Estimated by a model fitted to DFT

We ran ML-r2SCAN+rVV10 on cubic Co2MnGa(110)/cubic LaPd3(100) and found that its interface separation energy is 3.64 J m⁻².

When hcp Er(0001)/cubic PtSn2(111) is calculated with ML-r2SCAN+rVV10, the interface separation energy is 2.62 J m⁻².

When orthorhombic TaNi3(010)/monoclinic As2Se3(010) is calculated with ML-r2SCAN+rVV10 (remark: this method failed a lab check: work of separation), the interface separation energy is 2.56 J m⁻².

We ran ML-r2SCAN+rVV10 on Pnnm Ti2Se(010) on Pm-3m SrTl(110) and found that its interface separation energy is 1.7 J m⁻².

When CsCl-type HoHg(110)/tetragonal Ta2Si(112) is calculated with ML-r2SCAN+rVV10, the interface separation energy is 3 J m⁻².

When tetragonal Sn(110)/tetragonal La2O2Te(103) is calculated with ML-r2SCAN+rVV10 (remark: this method failed a lab check: work of separation), the interface separation energy is 0.64 J m⁻².

When P63/mmc Tc(10-10) on Pnnm PtGe2(110) is calculated with ML-r2SCAN+rVV10, the interface separation energy is 3.1 J m⁻².

We ran ML-r2SCAN+rVV10 on Pa-3 PtAs2(110) on Fddd InOF(101) and found that its interface separation energy is 0.89 J m⁻².

We ran ML-r2SCAN+rVV10 on cubic NbO(110)/tetragonal Sn(100) and found that its interface separation energy is 1.38 J m⁻².

When tetragonal CoPt(001)/β-Ba2TiO4(001) is calculated with ML-r2SCAN+rVV10 (remark: this method failed a lab check: work of separation), the interface separation energy is 0.49 J m⁻².

When Sr(111) on ZrO2-ended BaZrO3(001) (cubic perovskite structure) is calculated with ML-r2SCAN+rVV10 (remark: this method failed a lab check: a work of adhesion's change between two substrates), the work of interfacial separation per unit area is 1.18 J m⁻².

We ran ML-r2SCAN+rVV10 on FeB-type ZrGe(001)/fcc Rh(100) and found that its interface separation energy is 4.18 J m⁻².

We ran ML-r2SCAN+rVV10 on orthorhombic RuB2(001)/tetragonal CuGaSe2(101) (remark: this method failed a lab check: work of separation) and found that its interface separation energy is 1.99 J m⁻².

We ran ML-r2SCAN+rVV10 on tetragonal Ni3P(101)/hexagonal BN(0001) (remark: this method failed a lab check: work of separation) and found that its interface separation energy is 0.59 J m⁻².

We ran ML-r2SCAN+rVV10 on Pn-3m Cu2O(110) on Ia-3 Gd2O3(110) and found that its interface separation energy is 1.8 J m⁻².

When β-WP2(010)/cubic V3Si(100) is calculated with ML-r2SCAN+rVV10, the interface separation energy is 3.66 J m⁻².

We ran ML-r2SCAN+rVV10 on R-3m Ca2AsI(10-11) on F-43m AlAs(110) and found that its interface separation energy is 0.48 J m⁻².

We ran ML-r2SCAN+rVV10 on Fd-3m TiW(100) [bcc (100)] on P4/mmm FePd(001) and found that its interface separation energy is 5.57 J m⁻².

We ran ML-r2SCAN+rVV10 on rutile RuO2(110)/tetragonal Ni2B(211) and found that its interface separation energy is 2.44 J m⁻².

When fluorite-type PtIn2(110)/tetragonal Nb5Si3(110) is calculated with ML-r2SCAN+rVV10, the interface separation energy is 2.91 J m⁻².

We ran ML-r2SCAN+rVV10 on cubic TaIr3(100)/rhombohedral CdCN2(11-20) (remark: this method failed a lab check: work of separation) and found that its interface separation energy is 2.2 J m⁻².

We ran ML-r2SCAN+rVV10 on cubic ZnAl2O4(100)/orthorhombic CaZrO3(010) and found that its interface separation energy is 2.61 J m⁻².

When CsCl-type TbZn(100)/tetragonal Mo5Si3(110) is calculated with ML-r2SCAN+rVV10, the interface separation energy is 3.52 J m⁻².

We ran ML-r2SCAN+rVV10 on I23 Bi12SiO20(100) on P42/nmc ZrO2(001) and found that its interface separation energy is 1.42 J m⁻².